According to ML-r2SCAN+rVV10, Pd(001)/orthorhombic perovskite-structured SrHfO3(001) (remark: this method failed a lab check) has a work of separation of 1.49 J/m².
At the ML-r2SCAN with HSE06 band edges level, Fe on Ge's site in La3CuGeS7 (P63) (in the growth that favours it most) (remark: further charges may be stable) shows a formation energy with Fermi level in mid gap of 0.16 eV.
According to ML-r2SCAN, the (010) surface of Co6IrPt5 (Cmmm) has a surface energy of 2.13 J/m2.
At the ML-r2SCAN level, calcium zinc oxysulfide (P63mc, No. 186) shows a bulk modulus of 78 GPa.
At the ML-HSE06 with spin-orbit coupling level, SrCa2O3 (P-3m1, No. 164) shows an estimated band gap of 5.03 eV.
At the ML-r2SCAN level, amorphous Sb88Al12 oxide (remark: a learned potential made the glass) shows a formation energy of -1.91 eV/atom.
At the ML-r2SCAN+D3 level, a-As14Ge5S73Si8 (remark: a learned potential made the glass) shows a formation energy of -0.19 eV/atom.
At the ML-r2SCAN+rVV10 level, the Fm-3m Co2MnSi(110)/R-3m Sb(0001) interface (remark: this method failed a lab check) shows a work of separation of 1.51 J/m².
According to ML-r2SCAN, MnTi2Si (P42/n, No. 86) has a shear modulus of 75 GPa.
According to ML-r2SCAN+rVV10 with HSE06 band edges, R-3m KNdTe2(0001) with an Im-3m Nb(111) overlayer (remark: this method failed a lab check; 4f levels left out) has an electron barrier of 0.53 eV.
According to ML-r2SCAN, Zr2Sc4Ga3Pt3 (Cm) has a shear modulus of 53 GPa.
According to an ML model of a dielectric-dependent hybrid + spin-orbit coupling, SrSn0.75Ti0.25O3/La0.5Y0.5ScO3 on PbSnO3(001) (remark: this method failed a lab check) has an electron barrier from the first layer into the second of 1.53 eV.
At the ML-r2SCAN with HSE06 band edges level, Zr on Gd's site in Gd2Pd2O5 (P42/m) (in the growth that favours it most) (remark: further charges may be stable) shows a formation energy with Fermi level in mid gap of 1.13 eV.
At the ML-r2SCAN level, AuGa on AlGaSb2(110) shows an interface energy of 0.50 J/m².
According to ML-HSE06, LiPaAsO (P4/nmm, No. 129) has an estimated band gap of 0.16 eV.
At the ML-r2SCAN+rVV10 level, a-Si0.67Na0.22Ti0.11O1.67 (remark: a learned potential made the glass) shows a formation energy of -2.91 eV/atom.
According to ML-r2SCAN, InReSi10NiW4 (P1, No. 1) has a bulk modulus of 202 GPa.
At the ML-r2SCAN with HSE06 band edges level, a Pr-for-Mg substitution (Pr_Mg) in ordered Mg0.75Hg0.25O (Cmmm, No. 65) (remark: further charges may be stable; 4f levels left out) shows a transition level above valence band (+1/0) of 2.11 eV.
At the ML-r2SCAN level, a neutral O vacancy in SrHfGe3O9 (P-6c2) (O-rich) shows a formation energy of 3.59 eV.
At the ML-r2SCAN+rVV10 with HSE06 band edges level, Pnma CaSnO3(001) with a P213 PtAl(100) overlayer (remark: this method failed a lab check) shows an electron barrier of 0.65 eV.
At the ML-HSE06 level, PdTiF6 (R-3) shows an electronic permittivity of 2.71.
At the ML-r2SCAN+rVV10 level, K3Ce2AcO6 (C2/m, No. 12) shows a mean electron effective mass of 0.95 m_e.
At the ML-r2SCAN+rVV10 with HSE06 band edges level, F-43m AgI(100) with a Pnma PdSi(101) overlayer (remark: this method failed a lab check) shows an electron barrier of 1.30 eV.
According to ML-r2SCAN with HSE06 band edges, an O-for-P substitution (O_P) in γ-manganese tetraphosphide (at the allowed chemical potentials that minimize its formation energy) (remark: further charges may be stable) has a formation energy with Fermi level in mid gap of 2.70 eV.